Machine-learning estimates, not calculations

Si in Fd-3m, diffusing Al interstitials with charge 0, diamond-cubic; ML-HSE06; kinetic barrier to long-range diffusion 1.35 eV
bixbyite In2O3, nearest-neighbour configuration of C substituting for In and substitutional Lu on the In site; ML-HSE06; binding energy in the neutral charge state 0.36 eV
InGaZnO4 in P2/m, nearest-neighbour configuration of Na occupying one Zn site and one Be atom in place of a host In atom, an ordered alloy; estimated HSE06; binding energy (Fermi level at mid-gap) -0.07 eV
CdTe, Zr_i^+2, zinc-blende; ML-estimated r2SCAN; migration barrier 1.14 eV
zinc-blende InP, O_P-Ni_i complex; ML-HSE06; binding energy, neutral complex from neutral partners 0.44 eV
CaF2 in Fm-3m, Zr_Ca–V_Ca pair, q = -2, fluorite-type; ML-estimated HSE06; migration barrier 2.33 eV
wurtzite GaN in P63mc, complex of substitutional O on the N sublattice and an extra, interstitial O atom; ML-estimated HSE06; binding energy associated with O_N(+1) + O_i(0) → O_N–O_i(+1) 0.4 eV
orthorhombic Si2N2O, interstitially diffusing Ru in charge state +2; ML-r2SCAN; migration enthalpy 0.86 eV
baddeleyite-type HfO2, interstitial N adjacent to Al on the Hf sublattice; ML-estimated HSE06 (remark: shallow levels aren't counted); E(0/-2) − E_VBM 3.07 eV
zinc-blende GaAs, Sb occupying one Ga site in the first coordination shell of H at an interstitial site; estimated HSE06; binding energy of the complex formed via Sb_Ga(+2) + H_i(+1) → Sb_Ga–H_i(+3) -0.64 eV
TiO2 in I41/amd, O-site F with an adjacent O vacancy [+3], anatase; ML-estimated r2SCAN; long-range migration barrier 1.25 eV
diamond, Fe atom at an interstitial site beside N in place of one C atom; ML-HSE06; E_B (neutral) 2.81 eV
bixbyite Y2O3, O monovacancy directly beside a single Zn atom replacing Y; ML-HSE06 (remark: shallow levels aren't counted); transition level above valence band (0/-1) 4.32 eV
Al2O3 in R-3c, interstitial Ru diffusion, corundum, charge +4; estimated r2SCAN; energy barrier for diffusion (excluding formation) 4.59 eV
hexagonal La2O3, nearest-neighbour pair of Zn occupying one La site and O at an interstitial site; ML-HSE06; binding energy of the pair in charge state +2 0.68 eV
3C-SiC in F-43m, Ge atom occupying a Si site paired with Zn substituting for Si; surrogate HSE06 (remark: shallow levels aren't counted); energy of the 0/-1 transition above the valence band top 0.44 eV